crystal & symmetry & case & theory & remark & result \\
\hline
Sn$_2$Tl$_4$Mg$_4$CaTe$_{13}$ (001) & P2/m & - & an ML model of the study of adsorption in HSE06 (starting from r2SCAN+rVV10's structures) & - & oxygen adsorption energy calculated with the HSE06 hybrid functional 1.83 eV \\
ZrNi2Ga on GaN(10-10) & - & - & ML-r²SCAN & - & energy per unit interface area 0.64 J m⁻² \\
IrNi$_2$Nb & P4/mmm & V$_{Nb}^{×}$, Nb-rich & ML-r²SCAN & - & defect formation energy 2.55 eV \\
RhLaSe & P6$_3$/mmc & - & ML-r2SCAN+rVV10 & - & G-modulus 31.4 GPa \\
ordered Sc$_{0.5}$In$_{0.5}$N & Imm2 & - & ML-r²SCAN & - & effective mass of electrons 0.29 m_e \\
CaGeAs$_2$ & I$\bar{4}$2d & Na$_{Ca}$, in the growth that favours it most & ML-r2SCAN with HSE06 band edges & further charges may be stable & formation energy for E$_F$ in the middle of the band gap -0.16 eV \\
CuPtAg$_4$ (111) & Amm2 & - & ML-r²SCAN & - & E$_{surf}$ 1.13 J m⁻² \\
CoTiYCr glass (atomic ratio Co:Ti:Y:Cr = 61:21:10:8) & - & - & ML-r²SCAN & a learned potential made the glass & mass density ρ$_m$ 7.03 g/cm3 \\